Q: What does ML-r2SCAN and r2SCAN+rVV10 give for NdZr7H7Se6O24 in Pm?
A: The static εr is 12.

Q: What does ML-r2SCAN+U and HSE06 give for RbV(HSO3)2 in Cmc21?
A: The static εr is 7.

Q: What does ML-r2SCAN+U and HSE06 give for InGaPF6 in P312?
A: The static εr is 13.

Q: What does ML-r2SCAN give for RaSrMo2N6 (radium strontium molybdenum nitride) in P63/mmc?
A: The static εr is 18.

Q: What does ML-r2SCAN+rVV10 give for Na4W5S20 (sodium tungsten sulfide) in P1?
A: The static εr is 8.

Q: What does ML-r2SCAN and r2SCAN+rVV10 give for Sr9Zn3Ga2SiGe3As6 in Pnma?
A: The static εr is 18.

Task: estimate the ML-HSE06 result for AgNiFeSnO5 in Pca21.
Answer: static εr 12

Task: estimate the ML-r2SCAN+rVV10 and HSE06 result for Fe(OCN)2 in C2/m.
Answer: static εr 5.4